Machine-learning estimates, not calculations

Q: What does ML-predicted r2SCAN+rVV10 give for hexagonal Nd (0001) on a hexagonal Na3P (10-10) substrate (remark: this method failed a lab check: work of separation)?
A: The interfacial work of separation is 0.8 J m⁻².

Task: estimate the ML-predicted r2SCAN+rVV10 result for C15 YRh2 (110) on a tetragonal Ba3SiO5 (112) substrate (remark: this method failed a lab check: work of separation).
Answer: interfacial work of separation 1.5 J m⁻²